{"compound": "tetragonal Ti25Ga5N29", "space_group": "P4/m, No. 83", "method": "ML-r²SCAN", "compression modulus [GPa]": 271}